Values estimated by a neural network for real and hypothetical materials (not first-principles results).

We ran an ML model of the study of a defect (r2SCAN, against HSE06's band edges) on Cr on Ti's site in Ti2ON2 in P1 (remark: further charges may be stable) and found that its energy of formation of the defect with the Fermi energy at the gap centre, in the growth limit that favours it is 0.76 eV.
We ran ML-r2SCAN with HSE06 band edges on the Ti vacancy in K4TiSiS4O2 in P1, #1 (in the growth that favours it most) (remark: further charges may be stable) and found that its defect formation energy at mid-gap is 2.09 eV.
When Al on Ge's site in Zn2Ge2As3P in C2 (in the growth that favours it most) is calculated with ML-r2SCAN with HSE06 band edges (remark: further charges may be stable), the defect formation energy at mid-gap is -0.14 eV.
When As on S's site in KRbLi2US4 in P-4 (in the growth that favours it most) is calculated with ML-r2SCAN+rVV10 with HSE06 band edges (remark: further charges may be stable), the defect formation energy at mid-gap is 1.21 eV.
We ran ML-r2SCAN with HSE06 band edges on a Zn atom occupying a Sc lattice site in ScAl3C3 in P63/mmc, #194 (in the growth that favours it most) (remark: further charges may be stable) and found that its defect formation energy at mid-gap is 1.62 eV.
When a N atom occupying a P lattice site in RhSbP in P21/c, #14 (in the growth that favours it most) is calculated with ML-r2SCAN with HSE06 band edges (remark: further charges may be stable), the defect formation energy at mid-gap is 3.18 eV.
We ran an ML model of the study of a defect (r2SCAN, against HSE06's band edges) on a La atom occupying a Ba lattice site in BaAs6O16 in Amm2, #38 (remark: further charges may be stable) and found that its energy of formation of the defect with the Fermi energy at the gap centre, in the growth limit that favours it is 0.28 eV.
We ran ML-r2SCAN with HSE06 band edges on P vacancy in MgP in P42/mnm (in the growth that favours it most) (remark: further charges may be stable) and found that its defect formation energy at mid-gap is 1.84 eV.
When the S vacancy in copper cadmium tin sulfide in R-3, #148 (in the growth that favours it most) is calculated with ML-r2SCAN with HSE06 band edges (remark: further charges may be stable), the defect formation energy at mid-gap is 1.03 eV.
When a P atom occupying a S lattice site in (Zr4S5)(S8)3 in P1, #1 is calculated with an ML model of the study of a defect (r2SCAN+rVV10, against HSE06's band edges) (remark: further charges may be stable), the energy of formation of the defect with the Fermi energy at the gap centre, in the growth limit that favours it is 1.61 eV.
We ran ML-r2SCAN with HSE06 band edges on an In self-interstitial in lithium indium diselenide in R-3m, #166 (in the growth that favours it most) (remark: further charges may be stable) and found that its defect formation energy at mid-gap is 0.69 eV.
When a Si atom occupying a P lattice site in BeGeAsP in Cc, #9 is calculated with an ML model of the study of a defect (r2SCAN, against HSE06's band edges) (remark: further charges may be stable), the energy of formation of the defect with the Fermi energy at the gap centre, in the growth limit that favours it is 1.30 eV.
When the O vacancy in magnesium metasilicate in C2/c, #15 (in the growth that favours it most) is calculated with ML-r2SCAN with HSE06 band edges (remark: further charges may be stable), the defect formation energy at mid-gap is 1.41 eV.
When interstitial Mo in Bi4Mo3SO18 in C2 (in the growth that favours it most) is calculated with ML-r2SCAN with HSE06 band edges (remark: further charges may be stable), the defect formation energy at mid-gap is 1.37 eV.
We ran an ML model of the study of a defect (r2SCAN, against HSE06's band edges) on Nd on Ba's site in BaO2 in I4/mmm (remark: further charges may be stable) and found that its energy of formation of the defect with the Fermi energy at the gap centre, in the growth limit that favours it is 0.26 eV.
We ran ML-r2SCAN+rVV10 with HSE06 band edges on Yb on Ag's site in AgInSe2 in I-42d (in the growth that favours it most) (remark: further charges may be stable) and found that its defect formation energy at mid-gap is 0.75 eV.
When an Ag atom occupying a Sr lattice site in SrIn2Se2S2 in F222, #22 (in the growth that favours it most) is calculated with ML-r2SCAN with HSE06 band edges (remark: further charges may be stable), the defect formation energy at mid-gap is 1.01 eV.
When an Al atom occupying a C lattice site in Si15C17 in Pm, #6 is calculated with an ML model of the study of a defect (r2SCAN, against HSE06's band edges) (remark: further charges may be stable), the energy of formation of the defect with the Fermi energy at the gap centre, in the growth limit that favours it is 5.96 eV.
When a Cu atom occupying a Mg lattice site in ordered Mg0.5Cd0.5Te0.25Se0.75 in C2, #5 (in the growth that favours it most) is calculated with ML-r2SCAN+rVV10 with HSE06 band edges (remark: further charges may be stable), the defect formation energy at mid-gap is 0.58 eV.
We ran ML-r2SCAN with HSE06 band edges on an O atom occupying a S lattice site in PbBi4S7 in C2/m, #12 (in the growth that favours it most) (remark: further charges may be stable) and found that its defect formation energy at mid-gap is 0.60 eV.
When a S atom occupying a F lattice site in Tl4SeF2 in I-42d, #122 is calculated with an ML model of the study of a defect (r2SCAN+rVV10, against HSE06's band edges) (remark: further charges may be stable), the energy of formation of the defect with the Fermi energy at the gap centre, in the growth limit that favours it is 0.58 eV.
When a Mg atom occupying an In lattice site in Cu2InMnO4 in P-3m1, #164 (in the growth that favours it most) is calculated with ML-r2SCAN with HSE06 band edges (remark: further charges may be stable), the defect formation energy at mid-gap is -0.02 eV.
When a F atom occupying a Se lattice site in Ac3AlSe6 in Cmc21, #36 is calculated with an ML model of the study of a defect (r2SCAN, against HSE06's band edges, with one trapped carrier's self-interaction removed) (remark: further charges may be stable), the energy of formation of the defect with the Fermi energy at the gap centre, in the growth limit that favours it is 0.55 eV.
We ran an ML model of the study of a defect (r2SCAN, against HSE06's band edges) on a La atom occupying a Sr lattice site in SrAu2O4 in I41/a, #88 (remark: further charges may be stable) and found that its energy of formation of the defect with the Fermi energy at the gap centre, in the growth limit that favours it is 0.26 eV.
We ran an ML model of the study of a defect (r2SCAN+rVV10, against HSE06's band edges) on interstitial H in ordered Mg0.25Hg0.5Cd0.25Se in I-42m, #121 (remark: further charges may be stable) and found that its energy of formation of the defect with the Fermi energy at the gap centre, in the growth limit that favours it is 0.93 eV.
When N on S's site in Li3Sc2TiS6 in C2/m (in the growth that favours it most) is calculated with ML-r2SCAN+rVV10 with HSE06 band edges (remark: further charges may be stable), the defect formation energy at mid-gap is 1.35 eV.
When a Zr atom occupying a Sc lattice site in BiScS3 in P21/m, #11 (in the growth that favours it most) is calculated with ML-r2SCAN+rVV10 with HSE06 band edges (remark: further charges may be stable), the defect formation energy at mid-gap is -0.10 eV.
When a Be atom occupying a B lattice site in B3N3H3Br3 in Pnma, #62 (in the growth that favours it most) is calculated with ML-r2SCAN with HSE06 band edges (remark: further charges may be stable), the defect formation energy at mid-gap is 1.25 eV.
We ran ML-r2SCAN with HSE06 band edges on a Cl atom occupying an O lattice site in gallium niobate in C2/m, #12 (in the growth that favours it most) (remark: further charges may be stable) and found that its defect formation energy at mid-gap is 0.62 eV.
When interstitial Ga in Cu2CdSnSe3S in Cm is calculated with an ML model of the study of a defect (r2SCAN, against HSE06's band edges) (remark: further charges may be stable), the energy of formation of the defect with the Fermi energy at the gap centre, in the growth limit that favours it is 2.32 eV.
When a Cu atom occupying a F lattice site in strontium fluoride in P42/mnm, #136 (in the growth that favours it most) is calculated with ML-r2SCAN with HSE06 band edges (remark: further charges may be stable), the defect formation energy at mid-gap is 2.27 eV.
When the Al vacancy in LiAlSn2O6 in C2/c, #15 (in the growth that favours it most) is calculated with ML-r2SCAN with HSE06 band edges (remark: further charges may be stable), the defect formation energy at mid-gap is 5.29 eV.